Estimates, from a fitted model

For each compound: ML-estimated bandgap [eV]; ML-estimated highest optical mode frequency [cm-1]
Cu₂LaTaO₆ 2.03 800
Ce0.07Nd1.93CuO4 1.75 550
monoclinic Na₂Si₂Se₅ [P2₁/m] 2.91 530
Sr₃S₂O 4.05 310
In₁.₇₃Y₀.₁₅Sb₀.₁₁₂S₃ 2.05 360
AsSe₀.₄S₁.₆ 2.05 420
LaCd₂H₇Pd 1.71 1600
Rb₂SrSnS₄ 3.18 350
RbPr(TeO₃)₂ 3.51 760
Yb₂ZnP₂O₉ 3.99 1100
MgMn₀.₈₅Sr₀.₁₅Ga₄S₈ 3.07 420
Ag₂SiSe₃ 1.86 460
K₄CdN₂ 1.28 550
ScH₃Si₀.₁C₂.₉O₆ 5.28 3000
PtAsSe3 1.22 270
Dy₃AlSe₅.₉₈S₀.₀₂ 2.19 330
Cs₃Bi₁.₅₁Sb₀.₄₉Br₉ 2.47 200
PrCaPO 1.88 440
Ca₃AlP₃ 1.81 410
Co₀.₁₅Pb₁.₈₅O₃ 1.89 600
Ga₀.₉₆In₀.₀₄N 3.10 700